Calculated results with some random noise added

Task: estimate the approximate HSE result for tungsten at the hafnium position next to aluminum at the zirconium position in HZO (HfZrO4) (Pc, No. 7) (ordered arrangement of the alloy atoms).
Answer: transition level ε(3−/2−) measured from the VBM 5.01 eV

Task: estimate the approximate HSE result for titanium at the gallium position next to nitrogen at the oxygen position in beta-gallium oxide (C2/m, No. 12).
Answer: transition level ε(+/2+) measured from the VBM 1.73 eV